Machine-learning estimates, not calculations

Calculations on tetragonal Sn (110) on tetragonal NbIr (110) with estimated r2SCAN+rVV10 yield a work of separation of 3.1 J/m^2. Calculations on hexagonal V2GaC (0001) on cubic Ca3SnO (110) with estimated r2SCAN+rVV10 (remark: this method failed a lab check: work of separation) yield a work of separation of 1.6 J/m^2. Calculations on C2/c LaNbO4(22-1) on P-6m2 InSe(0001) with estimated r2SCAN+rVV10 yield a work of separation of 0.5 J/m^2. With estimated r2SCAN+rVV10, we obtain for SrF2 (111) with a CoAl (110) overlayer (remark: this method failed a lab check: a work of adhesion's change between two substrates) a work of separation of 0.4 J/m^2. Calculations on hexagonal Ti2GaC (0001) on cubic LaTe (100) with estimated r2SCAN+rVV10 yield a work of separation of 2 J/m^2. With estimated r2SCAN+rVV10, we obtain for Cmcm SrSn(001) on Pna21 MgSiN2(120) (remark: this method failed a lab check: work of separation) a work of separation of 1.4 J/m^2. With estimated r2SCAN+rVV10, we obtain for tetragonal Y2BiO2 (001) on orthorhombic InI (010) (remark: this method failed a lab check: work of separation) a work of separation of 1.5 J/m^2. Calculations on P42/mnm Ti2N(210) on Pm-3m TbMg(100) with estimated r2SCAN+rVV10 yield a work of separation of 2.8 J/m^2. With estimated r2SCAN+rVV10, we obtain for HfSi2 (101) with a Re (0001) overlayer (remark: this method has passed no lab check, and failed one on pairs that react) a work of separation of 3.7 J/m^2. With estimated r2SCAN+rVV10, we obtain for tetragonal CaGeN2 (110) on monoclinic GdNbO4 (010) a work of separation of 1.3 J/m^2. Calculations on Pm-3m YZn(111) on Cmcm ZrSi2(021) with estimated r2SCAN+rVV10 yield a work of separation of 2.7 J/m^2. With estimated r2SCAN+rVV10, we obtain for cubic Na (110) on cubic LaRh2 (110) a work of separation of 1.2 J/m^2. With estimated r2SCAN+rVV10, we obtain for orthorhombic GeS (100) on cubic SnF3 (100) a work of separation of 0.2 J/m^2. Calculations on cubic Co2FeGa (111) on orthorhombic Sr2Ge (100) with estimated r2SCAN+rVV10 (remark: this method failed a lab check: work of separation) yield a work of separation of 2.1 J/m^2. With estimated r2SCAN+rVV10, we obtain for monoclinic Pt6Si5 (001) on hexagonal SrAgP (10-10) (remark: this method failed a lab check: work of separation) a work of separation of 1.4 J/m^2. Calculations on cubic ScPt (110) on tetragonal TiAlN2 (110) [rock salt (100)] with estimated r2SCAN+rVV10 yield a work of separation of 1.7 J/m^2. Calculations on cubic ScRh3 (110) on cubic GaAs (100) with estimated r2SCAN+rVV10 (remark: this method failed a lab check: work of separation) yield a work of separation of 3.5 J/m^2. Calculations on orthorhombic Zr2Se (110) on cubic Nb (110) with estimated r2SCAN+rVV10 yield a work of separation of 3 J/m^2. Calculations on hexagonal ScB2 (11-20) on orthorhombic MoP2 (111) with estimated r2SCAN+rVV10 yield a work of separation of 3 J/m^2. With estimated r2SCAN+rVV10, we obtain for cubic PtAl (110) on orthorhombic AlTaO4 (010) (remark: this method failed a lab check: work of separation) a work of separation of 1.9 J/m^2. Calculations on hexagonal Ti3Al (0001) on rhombohedral Ba3P2O8 (0001) with estimated r2SCAN+rVV10 (remark: this method failed a lab check: work of separation) yield a work of separation of 0.8 J/m^2. Calculations on ZrSi (210) with a Hf (0001) overlayer with estimated r2SCAN+rVV10 (remark: this method has passed no lab check, and failed one on pairs that react) yield a work of separation of 3.7 J/m^2. Calculations on C2/m Ta2Te3(20-1) on P63/mmc NiAs(10-10) with estimated r2SCAN+rVV10 yield a work of separation of 0.5 J/m^2. With estimated r2SCAN+rVV10, we obtain for Fm-3m Ag(110) on P42/mnm MoO2(001) a work of separation of 1.3 J/m^2. With estimated r2SCAN+rVV10, we obtain for tetragonal TaP (001) on rhombohedral AgInO2 (01-12) (remark: this method failed a lab check: work of separation) a work of separation of 3.2 J/m^2. Calculations on P4/mmm MnGa(001) on P42/mnm MoO2(001) with estimated r2SCAN+rVV10 yield a work of separation of 2.7 J/m^2. With estimated r2SCAN+rVV10, we obtain for tetragonal TiAl3 (101) on trigonal CaI2 (0001) (remark: this method failed a lab check: work of separation) a work of separation of 0.3 J/m^2. Calculations on P4/mmm CuAu(110) on P-6m2 TaN(10-10) with estimated r2SCAN+rVV10 yield a work of separation of 1.5 J/m^2. With estimated r2SCAN+rVV10, we obtain for Pnma NiSi(001) on C2 Ni5Ge3(110) a work of separation of 3.5 J/m^2. Calculations on tetragonal Sn (110) on cubic BaNbO3 (100) with estimated r2SCAN+rVV10 yield a work of separation of 1.2 J/m^2. With estimated r2SCAN+rVV10, we obtain for rhombohedral Bi3Se4 (0001) on tetragonal SnO2 (101) (remark: this method failed a lab check: work of separation) a work of separation of 0.6 J/m^2. Calculations on hexagonal PdTe (10-10) on orthorhombic CaTiO3 (010) with estimated r2SCAN+rVV10 (remark: this method failed a lab check: work of separation) yield a work of separation of 0.5 J/m^2.